Surrogate-model predictions

At the ML-predicted r2SCAN level, interstitial N carrying total charge +1 in HfO2 (monoclinic) shows an activation energy for migration of 2.38 eV.